Calculated results with some random noise added

compound & space group & system & method & remark & result \\
\hline
HfZrO4 & Pc & La on Hf's site next to W on Hf's site, an ordered alloy & approximate hybrid DFT (HSE06) & - & E$_{b}$ (energy released on pairing) for (La$_{Hf}$-W$_{Hf}$)$^{0}$ from La$_{Hf}^{-1}$ + W$_{Hf}^{+1}$ 0.73 eV \\
copper(I) oxide & Pn-3m, No. 224 & defect pair of H at an interstitial site and a Cu vacancy & approximate hybrid DFT (HSE06) & the host may rearrange around v_Cu(0) & E$_{b}$ (energy released on pairing) for Fermi energy at the valence band edge 2.18 eV \\
4H-SiC & P63mc & interstitial F next to interstitial O & approximate hybrid DFT (HSE06) & - & E$_{b}$ (energy released on pairing) for (F$_{i}$-O$_{i}$)$^{+1}$ from F$_{i}^{+1}$ + O$_{i}^{0}$ 1.24 eV \\
baddeleyite-type hafnia & - & defect pair of O-site N and Hf-site Ca & approximate hybrid DFT (HSE06) & - & E$_{b}$ (energy released on pairing) for (Ca$_{Hf}$-N$_{O}$)$^{-2}$ from Ca$_{Hf}^{-2}$ + N$_{O}^{0}$ 0.21 eV \\